1. CaTi$_2$Cu$_2$Sn$_2$ [R$\bar{3}$m, no. 166]: ML-r²SCAN ΔH$_f$ -0.3 eV per atom